Estimates, from a fitted model

Columns: ML-estimated band gap [electronvolts]; ML-estimated average volume per atom [Å^3]; ML-estimated total thermal conductivity [W/(m K)]; ML-estimated Debye temperature [kelvin]
Ag2 Hg1 S4 Sn1: 1.4 24.3 0.72 183
NdH2Br: 2.7 17.22 2.90 257
GdCu3S2.7O0.3: 1.8 17.05 0.97 281
Ba2 Ca1 O6 S1: 5.2 14.04 2.66 434
Ba10 Ge16 In6 O51: 4.2 14.94 2.06 376
C4 F6 Mo1 S4: 2.0 16.56 1.95 199
BaHfAl2Se6: 2.3 27.1 0.70 205
P2 Se9 W2 (Cc): 1.3 24.3 4.31 175
In3 K4 Pd2 Se20: 1.5 28.2 0.80 166
Ba8 Ga12 In10 O41: 3.3 13.96 3.12 379
F1 Hg1 Te1: 1.7 23.4 1.08 149
BaHf(PO4)2: 6.5 14.45 2.84 381
KSb0.7Nb0.3O3: 3.8 15.06 2.22 387
BaZrS0.82Se2.18 (Pnma): 1.4 27.1 0.96 237
Cd1 Cu2 S6 Sb2: 1.3 21.7 0.85 236
MoAg3BrO4: 2.8 16.74 0.62 170